# Machine-learning estimates for possibly hypothetical materials (not simulated directly)

Task: estimate the ML-r2SCAN+rVV10 result for Tl2PuO3 (P21/m).
Answer: bulk modulus 36 GPa

Q: What does ML-r2SCAN+rVV10 give for In(TeO3)Br (P21/c)?
A: The bulk modulus is 43 GPa.

Q: What does ML-r2SCAN give for tetragonal Cs2BaHf2O6 (cesium barium hafnium oxide) (I4/mmm)?
A: The bulk modulus is 62 GPa.

Task: estimate the ML-r2SCAN result for hexagonal NiCuSi (nickel copper silicide) (P63/mmc).
Answer: bulk modulus 190 GPa

Q: What does ML-r2SCAN+rVV10 give for orthorhombic AgZnBeAlTe4 (P222)?
A: The bulk modulus is 53 GPa.

Q: What does ML-r2SCAN give for Gd2Sc6Fe17Sb3C6 (Cm)?
A: The bulk modulus is 122 GPa.

Task: estimate the ML-r2SCAN result for AlF3 (R-3c).
Answer: bulk modulus 49 GPa

Q: What does ML-r2SCAN give for cubic MnCo2O4 (manganese cobalt oxide) (Fd-3m)?
A: The bulk modulus is 212 GPa.